Machine-learning estimates, not calculations

ML-estimated HSE06 gives a single Na atom replacing Y and Y on the O sublattice side by side in bixbyite Y2O3 a binding energy when E_F lies at mid-gap of 2.93 eV.
estimated HSE06 predicts that Mg at a site normally held by Al directly beside the Zn_Al substitutional defect in theta-Al2O3 has a complex binding energy, Mg_Al(-1) + Zn_Al(-1) → Mg_Al–Zn_Al(-2) of -0.53 eV.